| formula | space group | method | result |
|---|---|---|---|
| zinc-blende BeTe (110) grown on cubic Si (100), fit 2 | - | ML-r²SCAN+rVV10 with HSE06 band edges | valence band lineup (BeTe measured from Si) -0.49 eV |
| MgCd3Te4 | I-42m | ML-DFT (r2SCAN) | directionally averaged lattice thermal conductivity κ_l at 300 K for a monoisotopic composition (Peierls–Boltzmann equation, r2SCAN) 4.4 W/m·K |